ML estimates for real and hypothetical materials (not simulated directly):

We ran ML-r2SCAN on a-SiAlON (33 at.% Si, 4.9 at.% Al, 39.1 at.% O and 22.9 at.% N) (remark: a learned potential made the glass) and found that its predicted Eg including tail states is 3.78 eV.

When amorphous Si57Sr43 oxynitride with 24% N is calculated with ML-r2SCAN (remark: a learned potential made the glass), the formation energy per atom is -2.65 eV atom⁻¹.

We ran ML-r2SCAN on Pd14Cu4InMg2Sr (P6/mmm, hexagonal) and found that its formation enthalpy is -0.34 eV atom⁻¹.

When amorphous Si69N31 oxynitride with 83% N is calculated with ML-r2SCAN+rVV10 (remark: a learned potential made the glass), the Young's modulus E is 238 GPa.

We ran ML-r2SCAN on CuMn18Ti3Hf2 (P-3m1, trigonal) and found that its Drude plasma frequency is 1.31 eV.

We ran ML-r2SCAN on YIn3Cu2Pd (P4/mmm) and found that its predicted band gap Eg is 0.00 eV.

We ran ML-r2SCAN with hybrid band edges on an amorphous Be0.6Y0.4O1.2/Si stack (remark: a learned potential made the glass; this method failed a lab check) and found that its conduction band offset (CBO, Be0.6Y0.4O1.2 minus Si) is 2.24 eV.

We ran ML-r2SCAN on the La3Sn7–4H-SiC(0001) interface and found that its γ_int is 1.52 J m-2.

We ran an ML model of a dielectric-dependent hybrid+SOC on the β-Al0.25In0.25Ga1.5O3–β-(Al0.625Ga0.375)2O3 heterointerface, coherently strained to (010)-oriented β-Al1.25Ga0.75O3 (remark: this method failed a lab check) and found that its conduction band step from β-Al0.25In0.25Ga1.5O3 to β-Al1.25Ga0.75O3 is 1.47 eV.

When a neutral F monovacancy in FeRb3F5 (I4/mcm, tetragonal) (μ_F at the F-rich limit) is calculated with ML-r2SCAN+U, the formation enthalpy is 5.71 eV.

We ran ML-r2SCAN on K3AgH4 (Pmn21) and found that its average electron effective mass is 0.78 m0.

We ran ML-PBEsol on ordered In1.5Ga4.5PtSe2 (P4/mmm, tetragonal) and found that its formation enthalpy is -0.36 eV atom⁻¹.